Estimates for ideal, clean interfaces

With ML-estimated r2SCAN+rVV10, we obtain for the TlBiTe2(0001) (R-3m)/RbDyS2(0001) (R-3m) interface an interface separation energy of 0.51 J m⁻². With ML-estimated r2SCAN+rVV10, we obtain for the Mo2C(010) (Pbcn)/CsPbBr3(110) (Pm-3m) interface (remark: this method failed a lab check: work of separation) an interface separation energy of 1.22 J m⁻². With ML-estimated r2SCAN+rVV10, we obtain for the BaSiN2(010) (Cmce)/HgF2(110) (Fm-3m) interface an interface separation energy of 1.31 J m⁻². With ML-estimated r2SCAN+rVV10, we obtain for the Pd5B2(100) (C2/c)/RbI(110) (Fm-3m) interface (remark: this method failed a lab check: work of separation) an interface separation energy of 0.72 J m⁻². With ML-estimated r2SCAN+rVV10, we obtain for P63/mmc Zr(0001) on Fd-3m HfMo2(110) an interface separation energy of 4.24 J m⁻². Calculations on I-42d CdGeAs2(110) on P4/nmm PrOI(001) with ML-estimated r2SCAN+rVV10 yield an interface separation energy of 0.2 J m⁻². With ML-estimated r2SCAN+rVV10, we obtain for the NbP(001) (I41md)/RuB2(001) (Pmmn) interface an interface separation energy of 4.17 J m⁻². With ML-estimated r2SCAN+rVV10, we obtain for the In(110) (I4/mmm)/CdAs2(110) (I4122) interface (remark: this method failed a lab check: work of separation) an interface separation energy of 0.94 J m⁻².